Learned estimates of DFT results for possibly hypothetical materials (not calculations):

- Sr2CaUS6 in P21/c: ML-r²SCAN+rVV10 valence band DOS mass 5.3 m0
- Ba4LaGd3P4O4 in Cmc21: ML-r²SCAN valence band DOS mass 1.48 m0